Machine-learning estimates, not calculations

When a ZnFe2O4 (110)/BaBiO3 (10-1) junction is calculated with ML-r2SCAN+rVV10, the work of separation is 1.65 J/m².

We ran ML-r2SCAN+rVV10 on a CoSi (110)/Ti3B4 (001) junction and found that its work of separation is 3.6 J/m².

We ran ML-r2SCAN+rVV10 on a Pb (111)/PtGe (001) junction and found that its work of separation is 1.48 J/m².

We ran ML-r2SCAN+rVV10 on a Pt2Ge3 (201)/Cu (110) junction and found that its work of separation is 2.77 J/m².

We ran ML-r2SCAN+rVV10 on CuZn (110) deposited on ZnO (10−10) (remark: this method failed a lab check: a work of adhesion's change between two substrates) and found that its work of separation is 1.4 J/m².

We ran ML-r2SCAN+rVV10 on a Ca2AsI (10-11)/BaAgP (0001) junction and found that its work of separation is 0.84 J/m².

When an IrSi (011)/HfH2 (101) junction is calculated with ML-r2SCAN+rVV10, the work of separation is 3.15 J/m².

When a WSi2 (101)/RhTe (10-10) junction is calculated with ML-r2SCAN+rVV10, the work of separation is 1.96 J/m².

We ran ML-r2SCAN+rVV10 on a Cs (110)/SnO2 (110) junction (remark: this method failed a lab check: work of separation) and found that its work of separation is 1.27 J/m².

We ran ML-r2SCAN+rVV10 on Mo (110) deposited on TaB (101) (remark: this method has passed no lab check, and failed one on pairs that react) and found that its work of separation is 4.64 J/m².

When a MgTi2O5 (110)/CeO2 (111) junction is calculated with ML-r2SCAN+rVV10, the work of separation is 1.27 J/m².

We ran ML-r2SCAN+rVV10 on a Fe3Al2Si4 (010)/Cs2O (0001) junction (remark: this method failed a lab check: work of separation) and found that its work of separation is 0.56 J/m².

When Al (111) deposited on Ta2C (01−11) is calculated with ML-r2SCAN+rVV10 (remark: this method has passed no lab check, and failed one on pairs that react), the work of separation is 3.03 J/m².

We ran ML-r2SCAN+rVV10 on a SrMoO4 (001)/BiOF (001) junction and found that its work of separation is 0.76 J/m².

When a Li2S (111)/Ag2SiS3 (10-1) junction is calculated with ML-r2SCAN+rVV10, the work of separation is 0.39 J/m².

We ran ML-r2SCAN+rVV10 on a TaAs (001)/KBr (100) junction (remark: this method failed a lab check: work of separation) and found that its work of separation is 0.26 J/m².